a-Se-Ti-Ge (33 at.% Ti and 28 at.% Ge, balance Se) by ML-r2SCAN with HSE06's shift (remark: a learned potential made the glass; this method failed a lab check) → predicted optical band gap (Tauc) 1.70 eV